Estimates from a network trained on simulations for known or invented materials:

glassy Si15.5Hf11.5Zr4.1Y2.7O66.2 | ML-r2SCAN+rVV10 (remark: a learned potential made the glass) | Young's modulus: 95 GPa
crystalline V3In/a-HfO2 | ML-r2SCAN meta-GGA (remark: a learned potential made the glass) | unrelaxed work of adhesion: 2.6 J m-2
glassy Al14.4Si12.4Mg6.8Zr6.4O48.7N11.4 | ML-r2SCAN+rVV10 (remark: a learned potential made the glass) | formation energy E_f: -2.8 eV atom⁻¹
amorphous Te36Nb27Zr19La18 oxide | ML-r2SCAN+rVV10 (remark: a learned potential made the glass) | mass per unit volume: 5.3 g/cm³
Mg2TaRh4Sn (#123) | ML-r2SCAN meta-GGA | E_f: -0.6 eV atom⁻¹
interface between a-La0.9In0.1O1.5 and Ge | ML-r2SCAN with hybrid band edges (remark: a learned potential made the glass; this method failed a lab check) | conduction band offset (La0.9In0.1O1.5 relative to Ge): 2.4 eV
MnAl7Cr14Ga7Ge2O48 (#146) | ML-r2SCAN+U and HSE06 | low-frequency dielectric constant: 11
SnOBrCl (R3m), (01-12) surface | ML-r2SCAN+rVV10 | ionization potential (IP): 7.7 eV